TiHg2O2S4 (#156) by ML-r²SCAN+U+rVV10 and HSE06 -> IR intensity of the most intense mode 3369 km/mol
Ca2GaNbO6 (#225) by ML-PBE0 -> volume 11.6 Å³/atom